Estimated by a model fitted to DFT

{"compound": "I4/mcm CuAl2(211) on Fm-3m PbSe(100)", "method": "estimated r2SCAN+rVV10", "remark": "this method failed a lab check: work of separation", "work of interfacial separation [J/m²]": 0.94}
{"compound": "hexagonal Co(0001)/Mn5Si3-type Y₅Si₃(0001)", "method": "estimated r2SCAN+rVV10", "work of interfacial separation [J/m²]": 3.13}
{"compound": "orthorhombic HfSi₂(010)/orthorhombic YAlO₃(100)", "method": "estimated r2SCAN+rVV10", "remark": "this method failed a lab check: work of separation", "work of interfacial separation [J/m²]": 1.54}
{"compound": "tetragonal Ti₅Se₄(100)/orthorhombic ZnSb(010)", "method": "estimated r2SCAN+rVV10", "remark": "this method failed a lab check: work of separation", "work of interfacial separation [J/m²]": 0.62}
{"compound": "α-Co₂Si(001)/TiSi₂(010) (Cmcm)", "method": "estimated r2SCAN+rVV10", "work of interfacial separation [J/m²]": 4.49}
{"compound": "P6/mmm ZrB2(10-11) on Pbcn Mo2C(101)", "method": "estimated r2SCAN+rVV10", "work of interfacial separation [J/m²]": 4.24}
{"compound": "cubic ZrIr₃(111)/tetragonal NbPd₃(112)", "method": "estimated r2SCAN+rVV10", "work of interfacial separation [J/m²]": 5.15}
{"compound": "hexagonal ScB₂(10-11)/cubic VN(100)", "method": "estimated r2SCAN+rVV10", "work of interfacial separation [J/m²]": 2.59}
{"compound": "CsCl-type TiTc(110)/trigonal Te(10-10)", "method": "estimated r2SCAN+rVV10", "remark": "this method failed a lab check: work of separation", "work of interfacial separation [J/m²]": 2.87}
{"compound": "orthorhombic OsP₂(010)/SiO₂(101) (I-42d)", "method": "estimated r2SCAN+rVV10", "work of interfacial separation [J/m²]": 1.91}
{"compound": "body-centered cubic Nb(110)/tetragonal BaTe₂(112)", "method": "estimated r2SCAN+rVV10", "remark": "this method failed a lab check: work of separation", "work of interfacial separation [J/m²]": 2.12}
{"compound": "Be(0001)/corundum-structured Ga₂O₃(11−20)", "method": "estimated r2SCAN+rVV10", "remark": "this method failed a lab check: a work of adhesion's change between two substrates", "work of separation (WoS) [J/m²]": 2.26}
{"compound": "P63/mmc Be(0001) on F-43m InSb(111)A", "method": "estimated r2SCAN+rVV10", "remark": "this method failed a lab check: work of separation", "work of interfacial separation [J/m²]": 0.95}
{"compound": "W(110)/ScN(001)", "method": "estimated r2SCAN+rVV10", "remark": "this method failed its lab check", "work of separation (WoS) [J/m²]": 2.39}
{"compound": "P63/mmc Ti3AlC2(0001) on P21/c Ca3WO6(010)", "method": "estimated r2SCAN+rVV10", "remark": "this method failed a lab check: work of separation", "work of interfacial separation [J/m²]": 2.99}
{"compound": "Os(0001)/VN(110)", "method": "estimated r2SCAN+rVV10", "remark": "this method has passed no lab check, and failed one on pairs that react", "work of separation (WoS) [J/m²]": 3.94}
{"compound": "CrB-type TaB(001)/cubic TiN(100)", "method": "estimated r2SCAN+rVV10", "work of interfacial separation [J/m²]": 3.16}
{"compound": "L12 ThRh₃(100)/trigonal SrZn₂As₂(10-11)", "method": "estimated r2SCAN+rVV10", "remark": "this method failed a lab check: work of separation", "work of interfacial separation [J/m²]": 3.03}
{"compound": "hexagonal Nb₂GaC(0001)/cubic SnTe(111)", "method": "estimated r2SCAN+rVV10", "remark": "this method failed a lab check: work of separation", "work of interfacial separation [J/m²]": 2.92}
{"compound": "F-43m YNiSb(110) on Pnma GeSe(100)", "method": "estimated r2SCAN+rVV10", "work of interfacial separation [J/m²]": 1.11}
{"compound": "monoclinic MoO₂(100)/hexagonal Be(10-10)", "method": "estimated r2SCAN+rVV10", "work of interfacial separation [J/m²]": 2.23}
{"compound": "tetragonal FePd(001)/tetragonal FePt(001)", "method": "estimated r2SCAN+rVV10", "work of interfacial separation [J/m²]": 6.07}
{"compound": "CuAu-I-type MnPt(101)/B1 LiF(100)", "method": "estimated r2SCAN+rVV10", "remark": "this method failed a lab check: work of separation", "work of interfacial separation [J/m²]": 0.48}
{"compound": "orthorhombic perovskite BaTiO₃(100)/cubic KBr(100)", "method": "estimated r2SCAN+rVV10", "work of interfacial separation [J/m²]": 0.47}